Task: estimate the ML-DFT-r2SCAN result for the ZrNi$_{3}$/β-Ga$_{2}$O$_{3}$(100) interface.
Answer: interface energy -1.00 J/m²

Q: What does ML-DFT-r2SCAN give for the VRh/Ge(110) interface?
A: The interface energy is 0.19 J/m².

Task: estimate the ML-DFT-r2SCAN result for the IrSn$_{2}$/CdS(0001) interface.
Answer: interface energy 0.76 J/m²

Task: estimate the ML-DFT-r2SCAN result for the RhSi/GaAs(001) interface.
Answer: interface energy 1.36 J/m²

Task: estimate the ML-DFT-r2SCAN result for the NiZn/3C-SiC(001) interface.
Answer: interface energy 1.47 J/m²

Q: What does ML-DFT-r2SCAN give for the YCu$_{5}$/AlSb(110) interface?
A: The interface energy is 0.34 J/m².

Q: What does ML-DFT-r2SCAN give for the AuCu$_{3}$/diamond(110) interface?
A: The interface energy is 4.53 J/m².

Task: estimate the ML-DFT-r2SCAN result for the ScPt/GaN(10$\bar{1}$0) interface.
Answer: interface energy -0.13 J/m²

Task: estimate the ML-DFT-r2SCAN result for RhSb on AlN(0001).
Answer: interface energy 2.32 J/m²

Task: estimate the ML-DFT-r2SCAN result for the VRh$_{3}$/InGaP$_{2}$(110) interface.
Answer: interface energy 0.01 J/m²

Q: What does ML-DFT-r2SCAN give for the Hf$_{5}$Si$_{3}$/Si(111) interface, with interfacial Zn?
A: The interface energy is 0.98 J/m².

Q: What does ML-DFT-r2SCAN give for AgZn on AlN(10-10)?
A: The interface energy is 1.88 J/m².

Q: What does ML-DFT-r2SCAN give for the LaSn$_{3}$/Ge(001) interface?
A: The interface energy is 0.28 J/m².

Task: estimate the ML-DFT-r2SCAN result for the Li/4H-SiC(0001) interface.
Answer: interface energy 1.21 J/m²

Task: estimate the ML-DFT-r2SCAN result for the YGe/ZnS(001) interface.
Answer: interface energy -1.25 J/m²

Task: estimate the ML-DFT-r2SCAN result for the V$_{2}$C/ZnTe(001) interface.
Answer: interface energy 1.63 J/m²

Task: estimate the ML-DFT-r2SCAN result for ScNi2 on 3C-SiC(001).
Answer: interface energy 1.36 J/m²

Q: What does ML-DFT-r2SCAN give for the Fe$_{3}$Si/AlSb(001) interface?
A: The interface energy is 2.09 J/m².

Q: What does ML-DFT-r2SCAN give for the LaPt$_{2}$/GaN(10$\bar{1}$0) interface?
A: The interface energy is 0.92 J/m².

Task: estimate the ML-DFT-r2SCAN result for the Cu/GaAs(001) interface.
Answer: interface energy 1.19 J/m²

Q: What does ML-DFT-r2SCAN give for the ZrSi$_{2}$/CdSe(0001) interface?
A: The interface energy is -0.67 J/m².

Q: What does ML-DFT-r2SCAN give for the VGe$_{2}$/AlSb(001) interface?
A: The interface energy is 1.16 J/m².

Q: What does ML-DFT-r2SCAN give for the Ti$_{2}$Ga/InGaP$_{2}$(001) interface?
A: The interface energy is -0.18 J/m².

Q: What does ML-DFT-r2SCAN give for the K/AlAs(110) interface?
A: The interface energy is -0.04 J/m².

Q: What does ML-DFT-r2SCAN give for the Ba/InAlP$_{2}$(001) interface?
A: The interface energy is -1.87 J/m².

Q: What does ML-DFT-r2SCAN give for the RhBi/CdSe(0001) interface?
A: The interface energy is 0.42 J/m².

Q: What does ML-DFT-r2SCAN give for the ScIn$_{3}$/CdS(0001) interface?
A: The interface energy is -0.72 J/m².

Task: estimate the ML-DFT-r2SCAN result for the Mo$_{3}$Ge/InAlAs$_{2}$(110) interface.
Answer: interface energy 1.47 J/m²

Task: estimate the ML-DFT-r2SCAN result for the ZrNi$_{2}$Si$_{2}$/β-Ga$_{2}$O$_{3}$(001) interface.
Answer: interface energy 0.25 J/m²

Task: estimate the ML-DFT-r2SCAN result for the TiB/InAs(001) interface.
Answer: interface energy 1.04 J/m²

Q: What does ML-DFT-r2SCAN give for the Hf$_{3}$Ge$_{2}$/4H-SiC(000$\bar{1}$) interface?
A: The interface energy is 1.80 J/m².

Task: estimate the ML-DFT-r2SCAN result for GdSi2 on Ge(110).
Answer: interface energy -0.13 J/m²